{"compound": "boron in nickel at 450 K", "method": "ML-r2SCAN", "grain boundary segregation free energy [eV]": -1.63}
{"compound": "LuMnF₆", "space_group": "I4/mmm", "method": "ML-r2SCAN+U", "CBM effective mass [m_e]": 1.45}
{"compound": "Pt(001)/spinel-structured MgAl₂O₄(001)", "method": "ML-r2SCAN+rVV10 with HSE06 band edges", "Schottky barrier Φn [eV]": 3.98}
{"compound": "C24H30Cl4Br4O2", "space_group": "P-1", "method": "ML-HSE06", "predicted band gap [eV]": 3.90}